- tetragonal Mg$_2$VF$_6$ (magnesium vanadium fluoride) in P4$_2$/mnm: ML-r²SCAN+U energy of the lowest non-ferromagnetic order relative to the ferromagnetic state -1 meV per magnetic atom
- monoclinic Li$_2$LaYSe$_4$ (lithium lanthanum yttrium selenide) in P2/m: ML-r2SCAN r2SCAN band gap without spin-orbit coupling 1.97 eV
- monoclinic K$_2$Mg$_4$TiF$_{14}$ (potassium magnesium titanium fluoride) in C2/m: ML-r²SCAN shifted to the HSE06 gap refractive index n (λ → ∞) 1.406
- orthorhombic Sr$_6$Pd$_5$Sn intermetallic in Immm: ML-r2SCAN maximum plasma frequency 3.36 eV